Machine-learning estimates:

We ran ML-r²SCAN with HSE06 band edges on zinc oxide (0001) with a ruthenium aluminide overlayer (remark: this method failed a lab check) and found that its E_c − E_F at the interface is -0.65 eV.